Compound & Symmetry & Functional & Ionization energy [eV] \\
\hline
(001)-oriented AgIn$_5$Se$_8$ surface & P$\bar{4}$2m & ML-r²SCAN+rVV10 & 5.85 \\